# Machine-learning estimates (not first-principles results)

At the ML-r²SCAN level, monoclinic Cu3 Mn1 Zr3 (C2/m) shows a density of states at the Fermi level of 0.80 per eV per atom.
According to ML-r²SCAN, Ag3TiF8 (C222) has a density of states at the Fermi level of 0.392 per eV per atom.
At the ML-r²SCAN level, monoclinic Cu7 Zn5 (Cm) shows a density of states at the Fermi level of 0.258 per eV per atom.
At the ML-r²SCAN+rVV10 level, trigonal Ba1 Mn2 P2 (P-3m1) shows a density of states at the Fermi level of 0.132 per eV per atom.
According to ML-r²SCAN, Rh2IrO6 (Pm-3m) has a density of states at the Fermi level of 0.509 per eV per atom.
At the ML-r²SCAN level, tetragonal Mo7 Si12 Sn4 V1 (P4/mmm) shows a density of states at the Fermi level of 0.235 per eV per atom.
According to ML-r²SCAN, orthorhombic Ag8 Cd3 Sr3 (Immm) has a density of states at the Fermi level of 0.373 per eV per atom.
According to ML-r²SCAN, Mg2Al10Fe3Ir4Au3 (P-4m2) has a density of states at the Fermi level of 0.298 per eV per atom.